Task: estimate the ML-r²SCAN result for WMnCo6 in Pmm2.
Answer: Drude plasma energy ħΩ_p 2.81 eV

Task: estimate the ML-r²SCAN result for La5Ge3P in P63/mcm.
Answer: Drude plasma energy ħΩ_p 0.36 eV

Q: What does ML-r²SCAN give for Al$_2$GeBi$_6$Pd$_6$ in I4/mmm?
A: The Drude plasma energy ħΩ_p is 4.52 eV.

Task: estimate the ML-r2SCAN+rVV10 result for Ba$_5$Ga$_3$GePdRu$_3$ in P$\bar{6}$m2.
Answer: Drude plasma energy ħΩ_p 2.63 eV

Task: estimate the ML-r²SCAN result for SrZnInAg in P4/mbm.
Answer: Drude plasma energy ħΩ_p 5.23 eV

Task: estimate the ML-r²SCAN result for PdSiO in Pmn21.
Answer: Drude plasma energy ħΩ_p 1.76 eV

Q: What does ML-r²SCAN give for LaCuRu$_2$Zn in Imm2?
A: The Drude plasma energy ħΩ_p is 3.75 eV.

Q: What does ML-r2SCAN+rVV10 give for CaPt2In7 in I4/mmm?
A: The Drude plasma energy ħΩ_p is 5.60 eV.

Q: What does ML-r2SCAN+rVV10 give for Y$_6$ZnTe$_5$ in C2/m?
A: The Drude plasma energy ħΩ_p is 3.00 eV.

Q: What does ML-r²SCAN give for Zn$_2$RbSe$_4$ in I$\bar{4}$?
A: The ħω_p (r²SCAN) is 2.09 eV.

Task: estimate the ML-r²SCAN result for La$_2$Ag$_2$Au in Amm2.
Answer: Drude plasma energy ħΩ_p 3.55 eV

Q: What does ML-r²SCAN give for Ce$_6$Cu$_{10}$Ge$_{15}$Pd$_{15}$ in Amm2?
A: The Drude plasma energy ħΩ_p is 2.54 eV.